Estimates from a network trained on simulations for known or invented materials (not simulated directly):

## amorphous Si75Co19P6 oxide
ML-r²SCAN+rVV10 results
remark: a learned potential made the glass
volumetric mass density: 2.55 g/cm3

## orthorhombic Ni2CuCo6Mn3Hf8(010) surface (Amm2)
ML-r²SCAN results
workfunction: 3.98 eV

## KLaPb2S6 (P-1)
ML-HSE results
predicted band gap: 1.67 eV

## Na2LiMg3In9P12 (P-1)
ML-r²SCAN and r²SCAN+rVV10 results
ε_∞: 9.0